# Output of a DFT surrogate for known or invented materials (not first-principles results)

With ML-r2SCAN, we obtain for trigonal Zn5GaPd3Au6 (P-31m) an interband imaginary permittivity ε″ at 2 eV of 8.1.

With ML-r2SCAN, we obtain for tetragonal V4Ge2CAs (I-4) an interband imaginary permittivity ε″ at 2 eV of 20.6.